Properties predicted by machine learning for known or invented materials (not first-principles results)

Sc3HoSe [Pbcm] by ML-r²SCAN+rVV10 => absorption cross section per particle volume (C_abs/V) for a small sphere immersed in water, 400 to 700 nm 21.1 μm²/μm³
Mo4Ag4Cr3Sr5Ba [P1] by ML-r2SCAN meta-GGA => intensity reflection coefficient at 650 nm 52.2 %
W3S7 [Fd-3m] by ML-r²SCAN+rVV10 => predicted bandgap volume deformation potential αV 1.02 eV
Nb12SiTcMo3C5 [P21] by ML-r2SCAN meta-GGA => bulk resistivity × electron mean free path 27.5 ×10⁻¹⁶ Ω m²
CoPrB [P4/nmm] by ML-r²SCAN+rVV10 => intensity reflection coefficient at 650 nm 49.8 %
MnIr6Al5 [Cmmm] by ML-r2SCAN meta-GGA => charge-current spin polarization Pj 10 %
ordered Na0.5Li0.5AlTe2 [Pc] by ML-r²SCAN+rVV10 => E_coh 3.32 eV per atom
GeH2Br [R-3m] by ML-r²SCAN+rVV10 => effective hole mass parallel to the ab plane 0.89 m_e